# Learned estimates of DFT results for materials that may not exist

ML-r2SCAN meta-GGA run on YC2/CdSe(0001) interface finished: interface energy per unit area = -1.23 J/m2
ML-HSE06 with spin-orbit coupling run on trigonal Ag3TeS2 (P-3m1, #164) finished: estimated electronic band gap = 0.00 eV
ML-r2SCAN meta-GGA run on MoMn2Se12 (C2/c), (10-1) surface, from the bulk band edges finished: ionisation energy = 5.17 eV
ML-r2SCAN meta-GGA run on monoclinic CaZnFe5CoO11 (C2/m, #12), (110) facet finished: sulfur adsorption energy calculated with the r²SCAN functional = -0.32 eV
ML-r2SCAN+rVV10 run on a-Ti-Y-O-N (cation ratio Ti:Y = 59:41, N/(N+O) = 0.26) (remark: a learned potential made the glass) finished: ρ = 4.60 g cm⁻³
ML-r2SCAN+rVV10 run on CoAl(110) on Ta2O5(111) (remark: this method failed a lab check) finished: W_sep = 1.20 J/m2
ML-r2SCAN+rVV10 run on triclinic C7H7BrN2Bi (P-1, #2) finished: estimated electronic band gap = 2.65 eV
ML-HSE06 hybrid DFT run on NaCo3H6S2O14 (C2/c) finished: optical permittivity ε_opt = 2.73
ML-r2SCAN meta-GGA run on tetragonal Zn4P (I-42m, #121) finished: heat of formation = 0.00 eV per atom
ML-r2SCAN meta-GGA run on orthorhombic BaRh6GeIn3 (Cmc21, #36) finished: plasma frequency = 2.59 eV
ML-r2SCAN+rVV10 run on monoclinic NaK3Mn2Ge2 (Pm, #6) finished: heat of formation = -0.12 eV per atom
an ML model of a learned potential run on a-YTeOx (Y:Te = 56:44) finished: ρ = 4.96 g cm⁻³